ML estimates for materials that may not exist (not simulated directly)

crystal & functional & remark & electron barrier from the first layer into the second [eV] \\
\hline
β-(Al$_{x}$In$_{1-x}$)$_{2}$O$_{3}$ (x = 0.75)/β-(Al$_{x}$Ga$_{1-x}$)$_{2}$O$_{3}$ (x = 0.25) heterojunction, strained to β-Ga$_{2}$O$_{3}$ (010) & an ML model of a dielectric-dependent hybrid + SOC & this method failed a lab check & -0.32 \\
Ba$_{x}$Sr$_{1-x}$HfO$_{3}$ (x = 0.5)/bismuth indate heterojunction, strained to NdScO$_{3}$ (001) & an ML model of a dielectric-dependent hybrid + SOC & this method failed a lab check & -1.27 \\
AgTaO3/Sr0.5Ca0.5TiO3 on SrTiO3(001) & an ML model of a dielectric-dependent hybrid + SOC & this method failed a lab check & -0.07 \\
β-Ga$_{2}$O$_{3}$/β-(Al$_{x}$Ga$_{1-x}$)$_{2}$O$_{3}$ (x = 0.625) heterojunction, strained to β-Ga$_{2}$O$_{3}$ ($\bar{2}$01) & an ML model of a dielectric-dependent hybrid + SOC & this method failed a lab check & 1.03 \\
K0.5Na0.5TaO3/SrSnO3 on Ba0.5Sr0.5TiO3(001) & an ML model of a dielectric-dependent hybrid + SOC & this method failed a lab check & 0.20 \\
β-Al$_{1.25}$In$_{0.25}$Ga$_{0.5}$O$_{3}$/β-AlIn$_{x}$Ga$_{1-x}$O$_{3}$ (x = 0.25) heterojunction, strained to β-Al$_{0.75}$Ga$_{1.25}$O$_{3}$ (001) & an ML model of a dielectric-dependent hybrid + SOC & this method failed a lab check & -0.13 \\
KTa$_{x}$Nb$_{1-x}$O$_{3}$ (x = 0.25)/lead hafnate heterojunction, strained to Ba$_{0.5}$Pb$_{0.5}$Zr$_{0.5}$Ge$_{0.5}$O$_{3}$ (001) & an ML model of a dielectric-dependent hybrid + SOC & this method failed a lab check & 0.98 \\
PbTiO3/PbZr0.25Ge0.75O3 on LSAT(001) & an ML model of a dielectric-dependent hybrid + SOC & this method failed a lab check & 0.50 \\
K$_{x}$Ag$_{1-x}$TaO$_{3}$ (x = 0.5)/yttrium indium oxide heterojunction, strained to YInO$_{3}$ (001) & an ML model of a dielectric-dependent hybrid + SOC & this method failed a lab check & 1.16 \\
La0.5Bi0.5ScO3/BaSnO3 on BaHf0.75Ti0.25O3(001) & an ML model of a dielectric-dependent hybrid + SOC & this method failed a lab check & -2.03 \\
SrZr0.5Sn0.5O3/NaSbO3 on KNbO3(001) & an ML model of a dielectric-dependent hybrid + SOC & this method failed a lab check & -3.98 \\
β-(In$_{x}$Ga$_{1-x}$)$_{2}$O$_{3}$ (x = 0.25)/β-(In$_{x}$Ga$_{1-x}$)$_{2}$O$_{3}$ (x = 0.125) heterojunction, strained to β-Al$_{0.5}$Ga$_{1.5}$O$_{3}$ ($\bar{2}$01) & an ML model of a dielectric-dependent hybrid + SOC & this method failed a lab check & 0.14 \\